Machine-learning estimates, not calculations

With ML-DFT-HSE06, we obtain for iron replacing aluminum neighboring fluorine replacing oxygen (Fe_Al–F_O) in alpha-aluminum(III) oxide (remark: shallow levels aren't counted) a transition level below conduction band (-1/-2) of 0.53 eV. Calculations on titanium replacing zirconium neighboring arsenic replacing oxygen (Ti_Zr–As_O) in m-zirconium(IV) oxide with estimated DFT-HSE06 (remark: shallow levels aren't counted) yield a transition level below conduction band (-1/-2) of 1.03 eV. With ML-DFT-HSE06, we obtain for As on N's site next to Br on N's site in wurtzite AlN in P63mc (remark: shallow levels aren't counted) a transition level below conduction band (+2/0) of 1.34 eV.